Machine-learning estimates, not calculations

formula, functional, remark, separation work [J/m²]
R-3m LiRhO2(0001) on P63/mmc Sc2O2S(0001), ML-predicted r²SCAN+rVV10, -, 0.78
cubic SrPd2(100) on top of tetragonal Cu2ZnGeSe4(001), ML-predicted r²SCAN+rVV10, this method failed a lab check: work of separation, 2.01
P-6m2 GaSe(0001) on Pmn21 Ag3AsS4(010), ML-predicted r²SCAN+rVV10, -, 0.27
orthorhombic LaFeO3(100) on top of tetragonal BaTiO3(110), ML-predicted r²SCAN+rVV10, -, 2.86
tetragonal BaMoO4(101) on top of cubic RbI(110), ML-predicted r²SCAN+rVV10, -, 0.45
cubic YbHg(111) on top of cubic Fe(100), ML-predicted r²SCAN+rVV10, -, 2.14
P63/mmc Ru(10-10) on Pm-3m ThRh3(100), ML-predicted r²SCAN+rVV10, -, 4.99
cubic AgCl(100) on top of rhombohedral RbLaO2(10-14), ML-predicted r²SCAN+rVV10, -, 0.86
Pm-3m PdCu3(100) on C2/c YNbO4(010), ML-predicted r²SCAN+rVV10, this method failed a lab check: work of separation, 1.01
hexagonal MoC(10-11) on top of TiO2(100) [P4_2/mnm], ML-predicted r²SCAN+rVV10, this method failed a lab check: work of separation, 1.67
cubic Co2MnGa(110) on top of cubic AcH2(111), ML-predicted r²SCAN+rVV10, -, 2.06
tetragonal Ta5Si3(110) on top of hexagonal Pt2B(0001), ML-predicted r²SCAN+rVV10, -, 4.93
tetragonal BaAu2O4(112) on top of monoclinic HfSe3(001), ML-predicted r²SCAN+rVV10, -, 1.18
hexagonal Y5Ge3(0001) on top of hexagonal MnTe(0001), ML-predicted r²SCAN+rVV10, this method failed a lab check: work of separation, 1.74
rutile-type IrO2(101) on top of H-phase Ti2AlN(0001), ML-predicted r²SCAN+rVV10, -, 6.33
A15 Cr3Si(110) on top of orthorhombic CaSnO3(100), ML-predicted r²SCAN+rVV10, this method failed a lab check: work of separation, 3.29